Estimates, from a fitted model

ML-estimated highest phonon frequency [cm^-1]:
VFeSO7: 1300
CaRh0.43Ir0.57O3: 670
Na5Eu4TlO10: 530
Ba2.44Pd11.56As7: 230
KGa(SO4)2: 1200
NdMgS3: 380
YbP0.8As0.2O4: 1100
Na2PtBr4: 250
K6TmBi3As2O14: 810
SmFeAsO0.9F0.1: 470
V0.7Nb0.3N0.81S0.13: 650
RbAgC2N2: 2200
RbNiC2: 2000
Sr6CaZrSO12: 890
Pb(IO3)2: 760
In3Se4: 210
Ag2NaYF6: 490
Li2ReF6 [P-3m1]: 670
F4FeLi: 620
EuH9Ru [P63/mmc]: 2200
ZnGaH10S2: 2600
TlGe2I5: 160
Ba3Ce6Nb2CoO18: 720
Rb3AsO8: 890
Ta4MoB0.16C3.84: 770
TiCu2O4: 770
Ba2Te3O8: 750
Pr6S4IN3 [Pnma]: 500